Machine-learning estimates, not calculations

compound, theory, remark, work of separation W_sep [J m-2]
film of Fe(110) [Im-3m] on MgAg(100) [Pm-3m], estimated r2SCAN+rVV10, -, 2.83
film of SrHg(100) [Pm-3m] on TmAu(110) [Pm-3m], estimated r2SCAN+rVV10, -, 1.66
film of YSe(100) [Fm-3m] on Ti3AlC(100) [Pm-3m], estimated r2SCAN+rVV10, -, 2.25
Pm-3m SrMg(100) on I41md NbAs(101), estimated r2SCAN+rVV10, -, 2.4
film of AuSn(10-11) [P6_3/mmc] on BaNb4O6(001) [P4/mmm], estimated r2SCAN+rVV10, -, 1.03
film of Os(0001) [P6_3/mmc] on GaF3(01-12) [R-3c], estimated r2SCAN+rVV10, this method failed a lab check: work of separation, 0.84
Fm-3m ThN(100) on P63mc CdSe(10-10), estimated r2SCAN+rVV10, this method failed a lab check: work of separation, 1.21
film of Ti9Se2(100) [Pbam] on Rh2P(111) [Fm-3m], estimated r2SCAN+rVV10, -, 4.05
film of BaO(100) [Fm-3m] on LaLuO3(100) [Pnma], estimated r2SCAN+rVV10, -, 0.84
film of Sm(0001) [P6_3/mmc] on PdCu3(100) [Pm-3m], estimated r2SCAN+rVV10, -, 3.3
film of LuMg(100) [Pm-3m] on SrF2(111) [Fm-3m], estimated r2SCAN+rVV10, this method failed a lab check: work of separation, 1.05
film of Ca(100) [Fm-3m] on Ni3Se2(10-11) [R32], estimated r2SCAN+rVV10, -, 1.95
film of Pt3Si(11-1) [C2/m] on Ba3P2O8(0001) [R-3m], estimated r2SCAN+rVV10, this method failed a lab check: work of separation, 0.81
film of YNi2(100) [Fd-3m] on Yb(100) [Fm-3m], estimated r2SCAN+rVV10, -, 2.36
Fm-3m NdSb(100) on P42/mnm IrO2(110), estimated r2SCAN+rVV10, -, 2.7
Pm-3m VIr3(110) on F-43m ZnTe(110), estimated r2SCAN+rVV10, this method failed a lab check: work of separation, 2.14